# Neural-network predictions for possibly hypothetical materials (not first-principles results)

compound, space group, method, integrated intensity of the strongest infrared absorption band [km/mol]
SnGa2MgAs4, "I-42m, no. 121", ML-r2SCAN+rVV10 and r2SCAN, 636
AlMg2SbO6, "R3, no. 146", ML-DFT (r2SCAN), 1650
Sr2Zr7O16, R-3, ML-DFT (r2SCAN), 6642
distrontium silicate, "Pbam, no. 55", ML-DFT (r2SCAN), 1309
Sr4La3BiTe6O4, P-1, ML-r2SCAN+rVV10 and r2SCAN, 2003
Sc9Rb6K2Fr3H4F42, "P3m1, no. 156", ML-DFT (r2SCAN), 7582
MgSrBa2Se4, "P2/m, no. 10", ML-r2SCAN+rVV10 and r2SCAN, 418
Ba12Sc3P11, Imma, ML-r2SCAN+rVV10 and r2SCAN, 2276
Ba2BC2O6Br3, "Pbcn, no. 60", ML-r2SCAN and HSE06, 3430
olivine-type CdLiAsO4, -, ML-DFT (r2SCAN), 568
RbLiN2H4, "Pnma, no. 62", ML-r2SCAN+rVV10 and r2SCAN, 303
Al8PAs7, "Cc, no. 9", ML-DFT (r2SCAN), 1544
Ag5InF8, C2/m, ML-r2SCAN and HSE06, 415
VCuCs2S4, "Fddd, no. 70", ML-r2SCAN+rVV10 and r2SCAN, 654
LuFrSe2, "R-3m, no. 166", ML-DFT (r2SCAN), 578
In2Te2S, "I4_1md, no. 109", ML-r2SCAN+rVV10 and r2SCAN, 385